Output of a DFT surrogate for materials that may not exist (not first-principles results)

ML-r²SCAN gives Ho3Al8B7C (Cmcm, no. 63) an enthalpy of formation of -0.4 eV atom⁻¹.
ML-r2SCAN+rVV10 predicts that Co2MnGeTe4 (I-42m, no. 121) has an enthalpy of formation of -0.1 eV atom⁻¹.